# Learned estimates of DFT results for known or invented materials (not simulated directly)

amorphous hafnium niobium bismuth oxide (Nb/(Hf+Nb+Bi) = 0.19, Bi/(Hf+Nb+Bi) = 0.18) was studied in ML-r²SCAN+rVV10 (remark: a learned potential made the glass), where its mass density (ρ) equals 8.33 g cm⁻³. Within ML-r²SCAN+rVV10, amorphous ScSiBON (16.1 at.% Sc, 15.3 at.% Si, 7.9 at.% B, 48.5 at.% O and 12.1 at.% N) (remark: a learned potential made the glass) is found to have a mass density (ρ) of 2.96 g cm⁻³. Within ML-r²SCAN+rVV10, amorphous Ga–Ge–Te–Se (17 at.% Ga, 14 at.% Ge, 28 at.% Te and 41 at.% Se) (remark: a learned potential made the glass) is found to have a mass density (ρ) of 4.90 g cm⁻³. amorphous Ga–Ge–Te (46 at.% Ga, 28 at.% Ge and 26 at.% Te) was studied in ML-r²SCAN+rVV10 (remark: a learned potential made the glass), where its mass density (ρ) equals 5.41 g cm⁻³. Within ML-r²SCAN+rVV10, amorphous niobium zirconium tantalum oxide (Zr/(Nb+Zr+Ta) = 0.36, Ta/(Nb+Zr+Ta) = 0.2) (remark: a learned potential made the glass) is found to have a mass density (ρ) of 5.45 g cm⁻³. Within ML-r²SCAN+rVV10, amorphous K19Te81 (remark: a learned potential made the glass) is found to have a mass density (ρ) of 5.34 g cm⁻³. Within ML-r²SCAN+rVV10, amorphous hafnium titanium zirconium oxide (Hf0.55Ti0.28Zr0.17O2) (remark: a learned potential made the glass) is found to have a mass density (ρ) of 7.37 g cm⁻³. Within ML-r²SCAN+rVV10, amorphous tantalum lanthanum silicon oxide (La/(Ta+La+Si) = 0.39, Si/(Ta+La+Si) = 0.11) (remark: a learned potential made the glass) is found to have a mass density (ρ) of 6.84 g cm⁻³. amorphous hafnium zinc zirconium tantalum oxide (Zn/(Hf+Zn+Zr+Ta) = 0.15, Zr/(Hf+Zn+Zr+Ta) = 0.12, Ta/(Hf+Zn+Zr+Ta) = 0.1) was studied in ML-r²SCAN+rVV10 (remark: a learned potential made the glass), where its mass density (ρ) equals 8.51 g cm⁻³. amorphous In51W18Si17Sn14 oxide was studied in ML-r²SCAN+rVV10 (remark: a learned potential made the glass), where its mass density (ρ) equals 6.11 g cm⁻³. amorphous Ga44Sb19Te37 was studied in ML-r²SCAN+rVV10 (remark: a learned potential made the glass), where its mass density (ρ) equals 5.57 g cm⁻³. amorphous Zr72Sc28 was studied in ML-DFT-r2SCAN (remark: a learned potential made the glass), where its mass density (ρ) equals 5.57 g cm⁻³.